Estimated by a model fitted to DFT

| compound | functional | remark | result |
|---|---|---|---|
| Fm-3m Ca(100) on Cmce Ba5Sb4(100) | ML-estimated r2SCAN+rVV10 | this method failed a lab check: work of separation | interface separation energy 1.15 J/m² |
| tantalum dioxide (100) [P4₂/mnm] with a Sr₃SnO(100) [Pm3̄m] overlayer | ML-estimated r2SCAN+rVV10 | - | interface separation energy 1.62 J/m² |
| Pa-3 PtP2(110) on Fd-3m Co3O4(110) | ML-estimated r2SCAN+rVV10 | - | interface separation energy 2.22 J/m² |
| cadmium diphosphide (100) [Pna2₁] with a 4H silicon carbide (112̄0) overlayer | ML-estimated r2SCAN+rVV10 | - | interface separation energy 1.13 J/m² |
| TiN(001) on B-ended VB2(0001) (aluminium diboride structure) | ML-estimated r2SCAN+rVV10 | this method has passed no lab check, and failed one on pairs that react | work of interfacial separation per unit area 2.61 J/m² |
| Ce(001) on V-ended V3Si(001) (A15 structure) | ML-estimated r2SCAN+rVV10 | this method has passed no lab check, and failed one on pairs that react | work of interfacial separation per unit area 3.09 J/m² |
| ruthenium(0001) [P6₃/mmc] with a mercury polonide (100) [Fm3̄m] overlayer | ML-estimated r2SCAN+rVV10 | - | interface separation energy 2.45 J/m² |
| RbHoSe₂(101̄4) [R3̄m] with an iridium(111) [Fm3̄m] overlayer | ML-estimated r2SCAN+rVV10 | this method failed a lab check: work of separation | interface separation energy 1.43 J/m² |
| Ba₂HfS₄(001) [I4/mmm] with a Sr₃GeO(010) [Pnma] overlayer | ML-estimated r2SCAN+rVV10 | - | interface separation energy 0.98 J/m² |
| platinum diarsenide (100) [Pa3̄] with a terbium arsenide (100) [Fm3̄m] overlayer | ML-estimated r2SCAN+rVV10 | this method failed a lab check: work of separation | interface separation energy 1.39 J/m² |
| distrontium germanide (100) [Pnma] with a Zr₂Ni(110) [I4/mcm] overlayer | ML-estimated r2SCAN+rVV10 | this method failed a lab check: work of separation | interface separation energy 1.83 J/m² |
| Fm-3m Yb(111) on Pm-3m ScRh3(111) | ML-estimated r2SCAN+rVV10 | - | interface separation energy 3.02 J/m² |
| LaCd(110) [Pm3̄m] with a ThNi₂(101̄0) [P6/mmm] overlayer | ML-estimated r2SCAN+rVV10 | - | interface separation energy 2.9 J/m² |
| bismuth oxysulfide (021) [Pnnm] with an arsenic telluride (001) [C2/m] overlayer | ML-estimated r2SCAN+rVV10 | - | interface separation energy 0.37 J/m² |
| AlTi₄N₃(0001) [P6₃/mmc] with an indium monotelluride (100) [Fm3̄m] overlayer | ML-estimated r2SCAN+rVV10 | - | interface separation energy 2.71 J/m² |
| PtSn(101̄0) [P6₃/mmc] with a neodymium monoselenide (100) [Fm3̄m] overlayer | ML-estimated r2SCAN+rVV10 | - | interface separation energy 1.5 J/m² |
| lead(111) in contact with fluorite-structured barium fluoride (110) | ML-estimated r2SCAN+rVV10 | this method failed a lab check: a work of adhesion's change between two substrates | work of interfacial separation per unit area 0.28 J/m² |
| TiRe(100) [Pm3̄m] with a ThRh₃(100) [Pm3̄m] overlayer | ML-estimated r2SCAN+rVV10 | - | interface separation energy 5.93 J/m² |
| iron rhodium (110) [Pm3̄m] with a niobium diantimonide (101̄) [C2/m] overlayer | ML-estimated r2SCAN+rVV10 | - | interface separation energy 2.21 J/m² |
| CaZn₂P₂(0001) [P3̄m1] with a Ti₆O(101̄0) [P3̄1c] overlayer | ML-estimated r2SCAN+rVV10 | this method failed a lab check: work of separation | interface separation energy 2.98 J/m² |
| calcium pyrovanadate (001) [P1̄] with a molybdenum phosphide (0001) [P6̄m2] overlayer | ML-estimated r2SCAN+rVV10 | this method failed a lab check: work of separation | interface separation energy 1.91 J/m² |
| tantalum diarsenide (101̄) [C2/m] with a Nb₂AlC(0001) [P6₃/mmc] overlayer | ML-estimated r2SCAN+rVV10 | - | interface separation energy 3.28 J/m² |
| P4/nmm PaAs2(001) on Fm-3m TiN(100) | ML-estimated r2SCAN+rVV10 | - | interface separation energy 0.91 J/m² |
| triiron silicide (111) [Fm3̄m] with a TaRu(110) [P4/mmm] overlayer | ML-estimated r2SCAN+rVV10 | - | interface separation energy 4.48 J/m² |
| gallium(010) in contact with niobium monoxide-structured niobium monoxide (110) | ML-estimated r2SCAN+rVV10 | this method has passed no lab check, and failed one on pairs that react | work of interfacial separation per unit area 2.54 J/m² |
| cobalt monogermanide (001) [C2/m] with a palladium(111) [Fm3̄m] overlayer | ML-estimated r2SCAN+rVV10 | - | interface separation energy 3.54 J/m² |
| Pm-3m YZn(100) on Fm-3m Co2MnSi(211) | ML-estimated r2SCAN+rVV10 | - | interface separation energy 3.34 J/m² |
| P-3m1 Mg3Sb2(0001) on P-3m1 Nd2O2Se(01-11) | ML-estimated r2SCAN+rVV10 | - | interface separation energy 0.79 J/m² |
| V₃B₂(201) [P4/mbm] with a Sc₅Ge₃(101̄0) [P6₃/mcm] overlayer | ML-estimated r2SCAN+rVV10 | - | interface separation energy 3.92 J/m² |
| Pm-3n Nb3Au(100) on Fm-3m CaO(100) | ML-estimated r2SCAN+rVV10 | this method failed a lab check: work of separation | interface separation energy 1.46 J/m² |
| nickel(100) [Fm3̄m] with a VRh₃(111) [Pm3̄m] overlayer | ML-estimated r2SCAN+rVV10 | - | interface separation energy 4.6 J/m² |
| Pm-3m TiTc(111) on Cmcm DyCl3(010) | ML-estimated r2SCAN+rVV10 | this method failed a lab check: work of separation | interface separation energy 1.17 J/m² |